According to ML-r2SCAN, orthorhombic ScPrO3 (at 300 K) has a lattice thermal conductivity κ_pure of isotopically pure material of 6 W/m-K.
At the ML-r2SCAN+rVV10 level, C9H10N4O2S in P-1 shows an effective hole mass of 8 m_e.
At the ML-r2SCAN level, Hf3GaGd2N3 in C2/m shows a shear modulus of 103 GPa.
At the ML-r2SCAN level, Nb5Re3 in Im-3m shows an E_form of -0.3 eV atom⁻¹.
According to ML-r2SCAN, Ag4Sb3AuS8 in Fdd2 has a conduction-band effective mass of 0.5 m_e.
According to ML-r2SCAN, CoFe4V7Al4 in R3m has an E_form of -0.2 eV atom⁻¹.
At the ML-r2SCAN+rVV10 level, Al(100) on a CoCr2O4(110) substrate (remark: this method failed a lab check) shows a work of separation of 2.2 J/m2.
At the ML-r2SCAN with HSE06's shift level, SnO2–Ga2O3–WO3 glass (62.4 mol% SnO2, 17.6 mol% Ga2O3, 20 mol% WO3) (remark: a learned potential made the glass; this method failed a lab check) shows a predicted Tauc gap of 3.4 eV.
According to ML-r2SCAN+rVV10, ZnMg3Te4 in P-4m2 has an effective hole mass of 0.9 m_e.
According to ML-r2SCAN, a (10-11) slab of Ti2Hf3Ge3 in P63/mcm has a work function of 3.6 eV.
At the ML-r2SCAN0 level, LiVO(P2O7) in P21/c (remark: without LO-TO splitting) shows a highest Γ-point phonon frequency of 1330 1/cm.
At the ML-r2SCAN with HSE06 band edges level, F_{O} in WLi4O5 in P-1 (in the growth that favours it most) (remark: further charges may be stable) shows a formation energy with the Fermi level at midgap of -0.6 eV.
According to ML-r2SCAN, Gd2O6S in C2/c (at 300 K) has a lattice thermal conductivity κ_pure of isotopically pure material of 3 W/m-K.
According to ML-r2SCAN, V_{As}^{×} in GaRu2As in P4/mmm (As-rich) has a formation enthalpy of 0.8 eV.
According to ML-HSE06, Ni2MoCl2O10 in P21 has an electronic contribution to the dielectric constant of 3.2.
At the ML-r2SCAN+rVV10 with HSE06 band edges level, a CaI2(0001)/hexagonal MoTe2(0001) junction shows a valence band offset of CaI2 with respect to MoTe2 of -1.8 eV.
At the ML-r2SCAN level, CaTl2O4 in Cmcm shows an ε_elec from r2SCAN of 6.1.
At the ML-HSE06 level, Li_{Cd} in wurtzite-stannite CdCu2SiS4 (remark: further charges may be stable) shows a (0/−1) defect level above the top of the valence band of 0.1 eV.
At the ML-HSE06 level, In4S5Cl2 in Pnma shows a predicted band-gap energy of 2.6 eV.
According to ML-rev-vdW-DF2, ZnCd7Te8 in F-43m has an E_form of -0.4 eV atom⁻¹.
At the ML-r2SCAN level, PrCeCaPF13 in P321 shows an E_form of -3.7 eV atom⁻¹.
At the ML-r2SCAN level, V_{U}^{×} in ULu2O6 in C2/c (U-rich) shows a formation enthalpy of 15.5 eV.
According to ML-r2SCAN+rVV10, BaAs2F12 in P-1 (at 300 K) has a lattice thermal conductivity κ_pure of isotopically pure material of 1.0 W/m-K.
According to ML-r2SCAN+rVV10, Al3Sc(111) on top of CrB-structured TaB(101) (remark: this method failed a lab check) has a work of separation of 3.3 J/m2.